Surrogate-model predictions

Formula; Symmetry; Case; Theory; Remark; Result
monoclinic HfO2; -; complex of one B atom in place of a host Hf atom and substitutional In on the Hf site at nearest-neighbour separation; surrogate HSE06; shallow levels aren't counted; 0/-2 ionization level above the VBM 1.38 eV
diamond-cubic Ge; -; complex of Zn on the Ge sublattice and Zn substituting for Ge at nearest-neighbour separation; ML-predicted HSE06; shallow levels aren't counted; transition level for -1/-2 relative to the VBM 0.15 eV
β-Ga2O3; -; single Si atom replacing O next to the N_O substitutional defect; ML-estimated HSE06; shallow levels aren't counted; position of the +3/+1 level above the VBM 2.49 eV
monoclinic ZrO2; P21/c; Cd_Zr substitution next to substitutional Y on the Zr sublattice; surrogate HSE06; shallow levels aren't counted; energy of the +1/0 transition above the valence band top 0.4 eV
wurtzite GaN; -; 1NN complex of Cl at an interstitial site with Na on the Ga sublattice; ML-estimated HSE06; shallow levels aren't counted; location of ε(+1/0) above the valence band edge 0.41 eV
MgO; Fm-3m; complex of a single Cd atom replacing Mg and the La_Mg substitutional defect at nearest-neighbour separation; estimated HSE06; shallow levels aren't counted; +2/+1 thermodynamic level (from VBM) 0.57 eV
HfZrO4; Pc; complex of a lanthanum atom occupying a hafnium site and an oxygen atom at an interstitial site, an ordered alloy; ML-HSE06; shallow levels aren't counted; thermodynamic +2/+1 level above the valence band 0.65 eV
bixbyite In2O3; Ia-3; single P atom replacing O adjacent to the Ga-on-In substitution; estimated HSE06; shallow levels aren't counted; thermodynamic +5/+3 level above the valence band 1.31 eV
α-Al2O3; -; Li_i interstitial beside interstitial H; ML-HSE06; shallow levels aren't counted; 0/-2 level relative to the VBM 8.09 eV
diamond cubic Si; Fd-3m; S on Si's site next to interstitial vanadium (V, which isn't a vacancy); estimated HSE06; shallow levels aren't counted; transition level above valence band (+2/+1) 0.04 eV
bulk hexagonal BN; -; substitutional Ta on the B sublattice beside O on the N site; ML-estimated HSE06; shallow levels aren't counted; transition level for 0/-1 relative to the VBM 3.84 eV
2H-MoS2; P63/mmc; Te_S substitutional defect with the F-on-S substitution as its nearest neighbour; ML-estimated HSE06; shallow levels aren't counted; transition level above valence band (0/-1) 1.18 eV
rhombohedral LaAlO3; -; nearest-neighbor pair of interstitial Cu and In at a La site; surrogate HSE06; shallow levels aren't counted; +1/-1 charge-state transition energy above the VBM 4.85 eV
zircon (ZrSiO4); -; C_Zr-Mo_Si pair; ML-HSE06; shallow levels aren't counted; 0/-1 charge-state transition energy above the VBM 4.46 eV
sinoite (Si2N2O); -; single O vacancy adjacent to the Y-on-Si substitution; ML-estimated HSE06; shallow levels aren't counted; transition level above valence band (-1/-2) 6.41 eV
3C-SiC; -; Cl_i-Co_i complex; ML-predicted HSE06; shallow levels aren't counted; thermodynamic +2/0 level above the valence band 1.56 eV
zinc-blende GaAs; F-43m; Li_i interstitial beside substitutional selenium on the arsenic sublattice; estimated HSE06; shallow levels aren't counted; energy of the +2/0 transition above the valence band top 1.2 eV
C-type Sc2O3; -; Al_Sc-K_Sc complex; surrogate HSE06; shallow levels aren't counted; +2/+1 level relative to the VBM 0.25 eV
quartz (SiO₂); P3₂21; defect pair of sodium at the silicon position and the vanadium interstitial; estimated DFT-HSE06; shallow levels aren't counted; charge-state transition level (2-/3-) referenced to the VBM 7.6 eV
diamond; -; O on C's site next to Sb on C's site; ML-HSE06; shallow levels aren't counted; +2/+1 ionization level above the VBM 0.22 eV
cubic Y2O3; Ia-3; complex of a Ge atom occupying an Y site and Ni in place of one Y atom; ML-predicted HSE06; shallow levels aren't counted; 0/-2 level relative to the VBM 3.85 eV
rutile (TiO2); -; Fe on Ti's site next to Sc on Ti's site; ML-predicted HSE06; shallow levels aren't counted; E(0/-1) − E_VBM 0.78 eV
litharge-type SnO; -; W occupying one Sn site in the first coordination shell of the C_O substitutional defect; ML-estimated HSE06; shallow levels aren't counted; +2/+1 level, VBM-referenced 0.51 eV
rutile GeO2; P42/mnm; extra Mn atom between lattice sites next to the N_O substitutional defect; surrogate HSE06; shallow levels aren't counted; +2/+1 level relative to the VBM 1.89 eV
w-AlN; -; substitutional C on the Al site and the Sn-on-Al substitution on neighbouring sites; ML-estimated HSE06; shallow levels aren't counted; transition level above valence band (0/-2) 4.33 eV
fluorite CaF2; -; In at a site normally held by Ca with substitutional Al on the Ca site as its nearest neighbour; estimated HSE06; shallow levels aren't counted; transition level above valence band (-1/-2) 9.06 eV